Values estimated by a neural network for known or invented materials

ML-r2SCAN+rVV10 gives the Nb$_2$CS$_2$/monolayer gallium selenide contact a unrelaxed work of separation of 0.3 J/m².